Estimates for ideal, clean interfaces

[estimated r²SCAN+rVV10] rhombohedral Sb₂Te₃(0001)/hexagonal MoTe₂(0001): ideal work of separation (W_sep) = 0.3 J/m2
[estimated r²SCAN+rVV10] trigonal Ni₂In₃(10-10)/γ′-Cu₃Al(021): ideal work of separation (W_sep) = 3.1 J/m2